Estimated by a model fitted to DFT

| Crystal | Case | Theory | Remark | Charge transition level (-1/-2) below the conduction band minimum [eV] |
|---|---|---|---|---|
| C-type Y2O3 | complex of Hf on the Y sublattice and Ga occupying one Y site at nearest-neighbour separation | ML-estimated HSE06 | shallow levels aren't counted | 0.16 |